## RuNb4S8 [P63/mmc]
ML-r²SCAN results
minimum unscreened ħω_p over polarizations: 1.5 eV

## orthorhombic NbCuZnGa [Pmmm]
ML-r²SCAN results
absorption cross section per particle volume (C_abs/V) for a small sphere immersed in water, 700 to 1350 nm: 8.0 μm²/μm³

## monoclinic Cs5TiWO2F11 [Cm]
ML-r²SCAN results
mass density: 4.6 g/cc

## K6La3Y3Bi2I6Br18 [P1]
ML-r²SCAN+rVV10 shifted to the HSE06 gap results
long-wavelength birefringence: 0.10

## La2SiO4Br2 [P-1]
ML-r²SCAN+rVV10 results
energy offset of the second conduction band from the first: 0.0 eV

## MoCo3Si4 [R3]
ML-r²SCAN results
highest magnetic moment on any atom: 0.5 Bohr magnetons

## rhombohedral LaMgGeBr [R-3m]
ML-r²SCAN+rVV10 shifted to the HSE06 gap results
η_max of an ideal 0.5 μm thick solar cell (direct transitions only): 23 %

## monoclinic CaBi2Fe2O7 [C2/c]
ML-HSE results
predicted minimum direct band gap: 3.7 eV